Machine-learning estimates, not calculations

We ran ML-HSE06 on the Be_i defect paired with the W_Hf substitutional defect at nearest-neighbour distance in HfZrO4 [Pc] (an ordered alloy) and found that its energy lowering upon pairing, W_Hf(-1) + Be_i(+2) → W_Hf–Be_i(+1) is 0.92 eV. When Sc on Zr's site next to interstitial Cu in monoclinic ZrO2 is calculated with surrogate HSE06 (remark: shallow levels aren't counted), the CBM-referenced depth of ε(+2/+1) is 4.53 eV.